Estimates from a network trained on simulations for materials that may not exist:

Calculations on Rb2K2TiSiF12 in P-3m1 with ML-r2SCAN yield a me* of 40 m_0.